Values estimated by a neural network for real and hypothetical materials:

Crystal & Method & Remark & Interfacial work of separation [J m-2] \\
\hline
Pm-3m NbRh3(100)/I4/mmm Ba3In2O6(001) stack & ML-r²SCAN+rVV10 & this method failed a lab check & 1.9 \\
Fm-3m LaS(100) on Fm-3m CaO(100) & ML-r²SCAN+rVV10 & this method failed a lab check & 0.6 \\